Machine-learning estimates, not calculations

{"formula": "bixbyite In2O3", "case": "Be atom occupying an In site next to a Na_In substitution", "xc": "ML-HSE06", "remark": "shallow levels aren't counted", "ε(0/-1) − E_V [eV]": 1.1}
{"formula": "wurtzite ZnO", "sg": "P63mc", "case": "Mg_Zn substitutional defect paired with Cd occupying one Zn site at nearest-neighbour distance", "xc": "estimated HSE06", "binding energy (positive if they attract) (between neutral defects) [eV]": 0.02}
{"formula": "β-Ga2O3", "sg": "C2/m", "case": "P substituting for O adjacent to a single N atom replacing O", "xc": "estimated HSE06", "reaction energy gain for N_O(+1) + P_O(+1) → N_O–P_O(+2) [eV]": 2.39}
{"formula": "wurtzite AlN", "case": "S on N's site next to W on Al's site", "xc": "ML-estimated HSE06", "remark": "shallow levels aren't counted", "+4/+3 level relative to the VBM [eV]": 1.03}
{"formula": "HfSiO4", "sg": "I41/amd", "case": "Y-on-Hf substitution directly beside Sr at a site normally held by Hf", "xc": "ML-predicted HSE06", "pair binding energy for a Fermi level at the valence band's top [eV]": 0.07}
{"formula": "HfZrO4", "sg": "Pc", "case": "substitutional As on the Zr site paired with La substituting for Hf at nearest-neighbour distance, an ordered alloy", "xc": "ML-estimated HSE06", "complex binding energy for total charge -2 [eV]": 0.19}
{"formula": "θ-Al2O3", "case": "interstitial Ru atom carrying total charge 0", "xc": "ML-estimated HSE06", "hopping barrier for long-range diffusion [eV]": 0.58}
{"formula": "wurtzite GaN", "case": "Mn on Ga's site next to Ta on Ga's site", "xc": "ML-estimated HSE06", "neutral binding energy [eV]": 2.26}